Machine-learning estimates, not calculations

Compound  Functional  Remark  Result
corundum-type Ga$_2$O$_3$(11$\bar{2}$0)–W(110) interface  surrogate r²SCAN+rVV10  this method failed a lab check: a work of adhesion's change between two substrates  work of interfacial separation per unit area 2.59 J/m²
cubic Sr$_3$SnO(100)/cubic HoTl(100) stack  surrogate r²SCAN+rVV10  -  interface separation energy 1.91 J/m²
Pbam Pb3O4(110) on Pnma SrZnO2(001)  surrogate r²SCAN+rVV10  -  interface separation energy 0.92 J/m²
Fm-3m K2O(111) on P63/mmc Na3Sb(0001)  surrogate r²SCAN+rVV10  -  interface separation energy 0.54 J/m²
cubic YZn(111)/hexagonal Re(0001) stack  surrogate r²SCAN+rVV10  -  interface separation energy 3.32 J/m²
P42/n Ag4SiO4(101) on P63/mmc BN(0001)  surrogate r²SCAN+rVV10  -  interface separation energy 0.51 J/m²
Fm-3m ThP(100) on Pnma LaAsTe(101)  surrogate r²SCAN+rVV10  this method failed a lab check: work of separation  interface separation energy 0.97 J/m²
hexagonal ZrB$_2$(10$\bar{1}$1)/cubic Mo$_3$Ga(100) stack  surrogate r²SCAN+rVV10  -  interface separation energy 3.87 J/m²
Ag(001) on LaOBr(001) (matlockite structure)  surrogate r²SCAN+rVV10  this method failed a lab check: a work of adhesion's change between two substrates  work of interfacial separation per unit area 0.43 J/m²
cubic CsH(110)/tetragonal CuGaSe$_2$(110) stack  surrogate r²SCAN+rVV10  -  interface separation energy 0.45 J/m²
ferroelectric orthorhombic ZrO$_2$(110)/tetragonal RbAlF$_4$(001) stack  surrogate r²SCAN+rVV10  -  interface separation energy 0.4 J/m²
monoclinic Ta$_2$O$_5$(110)/monoclinic AlWO$_4$(20$\bar{1}$) stack  surrogate r²SCAN+rVV10  -  interface separation energy 0.65 J/m²
α-W(111)/α-BaCu$_2$S$_2$(001) stack  surrogate r²SCAN+rVV10  this method failed a lab check: work of separation  interface separation energy 3.6 J/m²
hexagonal Ti(10$\bar{1}$1)/NiAs-type RhTe(10$\bar{1}$1) stack  surrogate r²SCAN+rVV10  -  interface separation energy 4.08 J/m²
hexagonal MoC(10$\bar{1}$1)/tetragonal BaMoO$_4$(101) stack  surrogate r²SCAN+rVV10  this method failed a lab check: work of separation  interface separation energy 1.11 J/m²
cubic ScPt$_3$(110)/cubic SrPd$_2$(111) stack  surrogate r²SCAN+rVV10  -  interface separation energy 2.74 J/m²